Machine-learning estimates, not calculations

Q: What does surrogate HSE06 give for Fe on Al's site next to Si on N's site in wurtzite AlN (P63mc)?
A: The binding energy Eb (> 0 is attractive) for (Fe_Al–Si_N)^{-2} formed from Fe_Al^{-1} + Si_N^{-1} is -0.04 eV.

Q: What does ML-predicted HSE06 give for a gallium–fluorine defect pair (Ga_i–F_i) in α-gallium nitride?
A: The binding energy Eb (> 0 is attractive) for neutral pair from neutral constituents is 3.63 eV.

Task: estimate the ML-HSE06 result for a hydrogen–lithium defect pair (H_i–Li_Al) in sapphire (alumina).
Answer: binding energy Eb (> 0 is attractive) for (Li_Al–H_i)^{0} formed from Li_Al^{-1} + H_i^{+1} 1.39 eV

Q: What does ML-predicted HSE06 give for Se on C's site next to interstitial Cr in 4H-SiC (P63mc)?
A: The binding energy Eb (> 0 is attractive) for (Se_C–Cr_i)^{+4} formed from Se_C^{+2} + Cr_i^{+2} is -1.74 eV.